Properties predicted by machine learning for real and hypothetical materials.

Formula & Space group & System & Theory & Remark & Result \\
\hline
RuTi$_2$Zr & Immm & - & ML-r2SCAN meta-GGA & - & bulk modulus 145 GPa \\
PdLi$_2$ThGe & I4mm & - & ML-r2SCAN meta-GGA & - & bulk modulus 75 GPa \\
Ce(SO4)(OH) & P21/c & - & ML-r2SCAN+U & - & hole mass 35 m_e \\
amorphous W-doped SiO$_2$ (1 cation % W) & - & - & ML-r2SCAN+rVV10 & a learned potential made the glass & density 2.25 g/cm³ \\
amorphous cobalt-tantalum-iron-boron alloy (68 at.% Co, 8 at.% Ta, 7 at.% Fe and 17 at.% B) & - & - & ML-r2SCAN meta-GGA & a learned potential made the glass & formation energy 0.01 eV/atom \\
In$_5$Cu$_6$ & C2/c & - & ML-r2SCAN, quasi-harmonic to first order & - & mean linear thermal expansion at 300 K by r2SCAN 19.0 10⁻⁶/K \\
amorphous Si74Sr21Y5 oxynitride with 35% N & - & - & ML-r2SCAN meta-GGA & a learned potential made the glass & formation energy -2.35 eV/atom \\
Ba2MgPoO6 & Fm-3m & - & ML-r2SCAN meta-GGA & - & shear modulus 78 GPa \\
ML Sb$_2$Te$_3$ in contact with Cu$_3$Au(111) & - & - & ML-r2SCAN+rVV10 & - & unrelaxed work of separation 1.01 J/m² \\
BP(001) contacted by LaS & - & - & ML-r2SCAN meta-GGA & - & interface energy 0.87 J/m² \\
Pd(111)/Nb-terminated 211 MAX-type Nb$_2$AlC(0001) interface & - & - & ML-r2SCAN+rVV10 & this method failed a lab check & work of separation 5.54 J/m² \\
Bi$_4$Al$_9$Sb$_{57}$ & Imma & - & ML-HSE06 hybrid DFT & - & predicted band gap 0.36 eV \\
BaMn3Ti4O12 & Imm2 & neutral O vacancy, O-rich & ML-r2SCAN meta-GGA & - & formation energy 5.29 eV \\
WMo3Se4S4 & P-6m2 & - & ML-HSE06 hybrid DFT & - & electronic permittivity 11.8 \\
TaC2O6 & Imma & - & ML-r2SCAN+rVV10 & - & formation energy -1.95 eV per atom \\
CsNaHfTe3 & Cmcm & - & ML-r2SCANh & without LO-TO splitting & highest zone-center phonon frequency 209 cm⁻¹ \\
NbTcMo2C2 & P4/m & - & ML-DFT (PBEsol) & - & bulk modulus 302 GPa \\
Y3BiO3 & C2/m & W on Y's site & ML-HSE06 hybrid DFT & further charges may be stable & transition level above valence band (0/-1) 0.22 eV \\
Y$_7$LaN$_8$ & Fm$\bar{3}$m & (110) face & ML-r2SCAN meta-GGA & - & ionization potential 3.07 eV \\
F$\bar{4}$3m GaAs(111)A covered by I4$_1$/a AgTcO$_4$(112), lattice match 2 & - & - & ML-r2SCAN+rVV10 with HSE06 band edges & - & valence offset (film less substrate) -2.14 eV \\
Sb(0001)/X2 oxyorthosilicate-type Y$_2$SiO$_5$(001) interface & - & - & ML-r2SCAN+rVV10 with HSE06 band edges & - & electron barrier 3.79 eV \\
ZnSe(110) contacted by ScNi & - & - & ML-r2SCAN meta-GGA & - & interface energy -0.81 J/m² \\
Rb$_5$O$_2$Br$_3$ & Pcca & - & ML-r2SCAN+rVV10 & - & predicted band gap 2.04 eV \\
lutetium niobate (LuNbO$_4$) & I4$_1$/a & F incorporated on the O sublattice & ML-HSE06 hybrid DFT & further charges may be stable & transition level above valence band (0/-1) 4.82 eV \\